# Estimates from a network trained on simulations for real and hypothetical materials (not first-principles results)

ML-r2SCAN0 predicts that Ba(BF4)2 (P-1, no. 2) has a static relative permittivity of 5.54.

ML-r²SCAN gives LiYMgWN4 (Pc) a static relative permittivity of 10.9.

ML-HSE06 predicts that LaGaN2 (C2/c) has a static relative permittivity of 30.3.

ML-r2SCAN and r2SCAN+rVV10 gives Ag3As3Se2S4 (P21) a static relative permittivity of 11.3.

ML-r²SCAN gives Hf6GeTe3WO23 (P321) a static relative permittivity of 24.5.

ML-r²SCAN predicts that the lithium barium arsenide Li4Ba3As4 (Immm, no. 71) has a static relative permittivity of 19.6.

ML-r2SCAN+rVV10 and PBEsol+U predicts that Cu2BeSiSe4 (Pc) has a static relative permittivity of 9.8.

ML-r2SCAN0 gives Hf8Ta6Te2O35 (R3, no. 146) a static relative permittivity of 26.1.

ML-r²SCAN gives Li4Cd4As3Cl9 (C2221, no. 20) a static relative permittivity of 9.7.

ML-r2SCAN and r2SCAN+rVV10 gives YLa2In3Se6 (P1) a static relative permittivity of 27.6.

ML-r²SCAN gives the scandium silver bismuth selenide Sc7Ag22BiSe23 (P-1, no. 2) a static relative permittivity of 23.2.

ML-r2SCANh predicts that the silver beryllium gallium selenide AgBe2GaSe4 (I-42m, no. 121) has a static relative permittivity of 8.6.